ML-r²SCAN+U gives Sr5Cu2O8 [I4/mmm] a hole effective mass of 1.7 m0.
ML-r²SCAN+rVV10 gives K2MgSiS4 [P42/mcm] a hole effective mass of 1.6 m0.
ML-r²SCAN+rVV10 gives Li3TaTe2Se2 [Cmm2] a hole effective mass of 1.0 m0.
ML-r²SCAN+rVV10 gives C8H8Cl2O3 [P-1] a hole effective mass of 8 m0.
ML-r²SCAN+rVV10 gives NbBrClF3 [P-1] a hole effective mass of 7 m0.
ML-r2SCAN gives LiLaYbAgF8 [P-1] a hole effective mass of 19 m0.
ML-r²SCAN+rVV10 gives C11H12ClFI2O2 [P-1] a hole effective mass of 7 m0.
ML-r2SCAN predicts that CaGe2PbS2O4 [Cm] has a hole effective mass of 1.4 m0.